Ir with Pd in solid solution (600 K) by ML-r2SCAN -> GB segregation free energy -0.3 eV
Pd with Ba in solid solution (700 K) by ML-r2SCAN -> GB segregation free energy -1.4 eV
Pd with Ca in solid solution (650 K) by ML-r2SCAN -> GB segregation free energy -0.5 eV
Rh with Pd in solid solution (650 K) by ML-r2SCAN -> GB segregation free energy -0.2 eV
Ir with B in solid solution (550 K) by ML-r2SCAN -> GB segregation free energy -1.7 eV
Cu with Tl in solid solution (750 K) by ML-r2SCAN -> GB segregation free energy -0.7 eV
Tl solute in hcp Co at 450 K by ML-r2SCAN -> GB segregation free energy -0.8 eV
Se in Ni at 550 K by ML-r2SCAN -> GB segregation free energy -0.9 eV
Pd with C in solid solution (600 K) by ML-r2SCAN -> GB segregation free energy -0.2 eV
Te in Ti at 750 K by ML-r2SCAN -> GB segregation free energy -0.4 eV
Pd with Co in solid solution (500 K) by ML-r2SCAN -> GB segregation free energy -0.2 eV
Al with F in solid solution (700 K) by ML-r2SCAN -> GB segregation free energy -0.7 eV
Ti with Cd in solid solution (550 K) by ML-r2SCAN -> GB segregation free energy -0.3 eV
Ni with Mn in solid solution (550 K) by ML-r2SCAN -> GB segregation free energy -0.2 eV
Ni with K in solid solution (900 K) by ML-r2SCAN -> GB segregation free energy -2.0 eV
Cu with Au in solid solution (400 K) by ML-r2SCAN -> GB segregation free energy -0.3 eV